# Properties predicted by machine learning for materials that may not exist (not calculations)

[ML-r²SCAN] a-HfO2 covered by largely disordered Al3Zn (remark: a learned potential made the glass): unrelaxed work of separation = 2.14 J/m2
[ML-r2SCAN+rVV10 with HSE06 band edges] SrAuScTe2S (Cmcm, orthorhombic), calcium dopant on a gold site (Ca_Au) (remark: further charges may be stable): (+1/0) level relative to the valence band maximum = 1.05 eV
[ML-r2SCAN+rVV10] SrZr3CS5 (P21/c), (111) surface: ionization energy = 5.09 eV
[ML-r²SCAN] LiSrLaS3 (Pnma, orthorhombic): ΔE_f = -2.24 eV atom⁻¹
[ML-r2SCAN+rVV10] a-SiN0.299 (density 2.586 g/cm³) (remark: a learned potential made the glass): formation energy per atom (E_form) = -0.20 eV atom⁻¹
[ML-r²SCAN] MnS (manganese monosulfide) (Fm-3m, cubic), (111) face, from the bulk band edges: ionization energy = 5.86 eV
[ML-HSE] CrRhSe4 (C2221): estimated energy band gap = 0.00 eV
[ML-r²SCAN] TiNb2C2 (R-3m, rhombohedral): elastic shear modulus = 137 GPa
[ML-r2SCAN+rVV10] amorphous C71Al23Zr6 oxynitride with 31% N (remark: a learned potential made the glass): Young's modulus = 86 GPa
[ML-RPBE] Tm5Pt4(100) (Pnma, orthorhombic): DFT-RPBE adsorption energy E_ads of H = -0.61 eV
[ML-r2SCAN with HSE06 band edges] Ti2Pd/ZnO(10-10) stack (remark: this method failed a lab check): electron injection barrier = -0.28 eV
[an ML model of a dielectric-dependent hybrid+SOC] β-Al0.25In0.5Ga1.25O3/β-Al0.75Ga1.25O3 heterojunction on β-Ga2O3(−201) (remark: this method failed a lab check): conduction band discontinuity ΔE_c (positive if higher in β-Al0.75Ga1.25O3) = 0.63 eV